Estimates for ideal, clean interfaces

[ML-estimated r2SCAN+rVV10] calcium(001) deposited on ruthenium dioxide (110) (remark: this method has passed no lab check, and failed one on pairs that react): work of separation = 3.7 J/m²